Estimates, from a fitted model

# ML-estimated Debye temperature θ_D [K]; ML-estimated thermal expansion coefficient [10⁻⁶/K]
BaNdGe3: 249, 14.9
Er6Co5Te12Se2: 192, 13.4
GdS2: 306, 13.5
SrNi2P1.83Sb0.17: 328, 14.8
MnSn3: 233, 19.8
Pb0.525Sr0.475Hf0.58Ti0.42O3: 372, 8.6
SrSO3: 355, 18.6
GdSrAgSe3: 214, 14.7